Predictions of a model fitted to DFT.

Crystal	Symmetry	Theory	Transverse elastic wave velocity v_t [km/s]
Cu3Cr	Pmmn	ML-r2SCAN	2.7